Surrogate-model predictions

## zinc-blende GaAs, potassium–nitrogen defect pair (K(i)–N(As))
surrogate HSE06 results
binding energy (positive if they attract) (between neutral defects): -0.03 eV

## h-BN [P63/mmc, No. 194], fluorine–calcium defect pair (F(i)–Ca(B))
ML-predicted HSE06 results
binding energy (positive if they attract) (Ca_B(-1) + F_i(-1) → Ca_B–F_i(-2)): 0.25 eV

## 4H-SiC, fluorine–chromium defect pair (F(i)–Cr(i))
estimated HSE06 results
binding energy (positive if they attract) (Cr_i(+1) + F_i(-1) → Cr_i–F_i(0)): 1.06 eV

## wurtzite BeO, strontium–iron defect pair (Sr(Be)–Fe(Be))
ML-predicted HSE06 results
binding energy (positive if they attract) (Fe_Be(-1) + Sr_Be(0) → Fe_Be–Sr_Be(-1)): 0.45 eV

## wurtzite GaN [P63mc, No. 186], carbon–vacancy defect pair (C(i)–V(N))
estimated HSE06 results
binding energy (positive if they attract) (between neutral defects): 2.8 eV

## beta-Ga2O3, chromium–magnesium defect pair (Cr(i)–Mg(Ga))
ML-HSE06 results
binding energy (positive if they attract) (Mg_Ga(-1) + Cr_i(+3) → Mg_Ga–Cr_i(+2)): 1.6 eV

## alpha-Al2O3 [R-3c, No. 167], potassium–tin defect pair (K(i)–Sn(Al))
estimated HSE06 results
binding energy (positive if they attract) (Fermi level at mid-gap): -0.32 eV

## monoclinic HfO2 [P21/c, No. 14], niobium–fluorine defect pair (Nb(Hf)–F(O))
ML-HSE06 results
binding energy (positive if they attract) (F_O(-1) + Nb_Hf(-1) → F_O–Nb_Hf(-2)): 0.27 eV

## α-quartz SiO2 [P3221], interstitial Cu next to interstitial Fe
ML-predicted HSE06 results
binding energy (positive if they attract) (Cu_i(-1) + Fe_i(0) → Cu_i–Fe_i(-1)): 0.8 eV

## periclase (MgO), sodium–phosphorus defect pair (Na(i)–P(Mg))
estimated HSE06 results
binding energy (positive if they attract) (between neutral defects): 2.35 eV

## ZrSiO4 [I41/amd, No. 141], iron–lanthanum defect pair (Fe(i)–La(Zr))
ML-HSE06 results
binding energy (positive if they attract) (Fermi level at mid-gap): 0.61 eV

## beta-Si3N4 [P63/m], Se on N's site next to Zr on Si's site
surrogate HSE06 results
binding energy (positive if they attract) (between neutral defects): 1.58 eV

## antiferrodistortive SrTiO3, iron–carbon defect pair (Fe(Ti)–C(O))
estimated HSE06 results
binding energy (positive if they attract) (C_O(-2) + Fe_Ti(-2) → C_O–Fe_Ti(-4)): -0.2 eV

## bixbyite In2O3 [Ia-3], Hf on In's site next to Sc on In's site
ML-predicted HSE06 results
binding energy (positive if they attract) (Fermi level at mid-gap): 0.08 eV

## zinc-blende InP, manganese–selenium defect pair (Mn(i)–Se(P))
ML-predicted HSE06 results
binding energy (positive if they attract) (Se_P(+1) + Mn_i(+1) → Se_P–Mn_i(+2)): -0.3 eV

## InGaZnO4 [P2/m], Be on Ga's site next to Sr on Ga's site, an ordered alloy
ML-HSE06 results
binding energy (positive if they attract) (between neutral defects): 1.12 eV